Estimates for ideal, clean interfaces

With ML-estimated r²SCAN+rVV10, we obtain for the F-43m ZnSe(111)B/P-3m1 SrMg<sub>2</sub>Sb<sub>2</sub>(0001) interface an ideal work of separation of 1.1 J m-2. With ML-estimated r²SCAN+rVV10, we obtain for the P6<sub>3</sub>/mmc Pm(0001)/Pnnm CuSe<sub>2</sub>(001) interface an ideal work of separation of 3.3 J m-2. With ML-estimated r²SCAN+rVV10, we obtain for the P6<sub>3</sub>/mmc Ti<sub>2</sub>AlC(0001)/F-43m AlAs(110) interface (remark: this method failed a lab check: work of separation) an ideal work of separation of 2.9 J m-2. With ML-estimated r²SCAN+rVV10, we obtain for the P2<sub>1</sub>/m Pt<sub>6</sub>Si<sub>5</sub>(001)/Pm-3n Nb<sub>3</sub>Ge(111) interface an ideal work of separation of 4.3 J m-2. Calculations on the Pm-3n Nb<sub>3</sub>Au(100)/Pca2<sub>1</sub> ZrO<sub>2</sub>(110) interface with ML-estimated r²SCAN+rVV10 (remark: this method failed a lab check: work of separation) yield an ideal work of separation of 2.4 J m-2. Calculations on the Fm-3m ScSe(100)/Fm-3m Ir<sub>2</sub>P(111) interface with ML-estimated r²SCAN+rVV10 yield an ideal work of separation of 2.4 J m-2. Calculations on the P6<sub>3</sub>/m LaBr<sub>3</sub>(10-10)/C2/m Ga<sub>2</sub>O<sub>3</sub>(100) interface with ML-estimated r²SCAN+rVV10 yield an ideal work of separation of 0.2 J m-2. Calculations on the R-3c Al<sub>2</sub>O<sub>3</sub>(01-12)/I-42m Cu<sub>2</sub>ZnGeSe<sub>4</sub>(101) interface with ML-estimated r²SCAN+rVV10 yield an ideal work of separation of 0.6 J m-2.